# Approximate values from a learned model for real and hypothetical materials

| formula | symmetry | system | functional | migration barrier [eV] |
|---|---|---|---|---|
| TaGa$_{2}$ | I4/mmm | Ga interstitial migration, path: the easiest | ML-r²SCAN on a learned potential's paths | 0.22 |
| ScP3S6 | R-3m | S migration by the interstitial mechanism, path: the easiest | ML-r²SCAN+rVV10 on a learned potential's paths | 0.67 |
| BaSe | Fm$\bar{3}$m | Ba interstitial migration, ion charge: 2, path: the easiest | ML-HSE06 on a learned potential's paths | 0.76 |
| Ca2Ge | Fm-3m | Ge migration by the interstitial mechanism, path: the easiest | ML-HSE06 on a learned potential's paths | 1.04 |
| SrCl$_{2}$ | R$\bar{3}$m | Sr interstitial migration, ion charge: 2, path: the easiest | ML-HSE06 on a learned potential's paths | 1.11 |
| CdZn4S5 | I-4m2 | S migration by the interstitial mechanism, path: the easiest | ML-r²SCAN on a learned potential's paths | 0.44 |
| BaSrAu | P3m1 | Au interstitial migration, path: the easiest | ML-r²SCAN on a learned potential's paths | 0.42 |
| Ca3Al3NbSi2O14 | P321 | Ca migration by the interstitial mechanism, charge: 2, path: the easiest | ML-HSE06 on a learned potential's paths | 0.38 |
| CaPd2Si2 | I4/mmm | Pd migration by the interstitial mechanism, path: the easiest | ML-r²SCAN on a learned potential's paths | 0.55 |
| ZnS | P6$_{3}$mc | Zn interstitial migration, ion charge: 2, path: the easiest | ML-HSE06 on a learned potential's paths | 0.60 |
| NaNbMo2S6 | P-3 | S migration by the vacancy mechanism, charge: -2, path: the easiest | ML-r²SCAN+rVV10 on a learned potential's paths | 1.17 |
| LiY$_{4}$Al$_{3}$ | Im$\bar{3}$m | Al interstitial migration, path: the easiest | ML-r²SCAN on a learned potential's paths | 0.58 |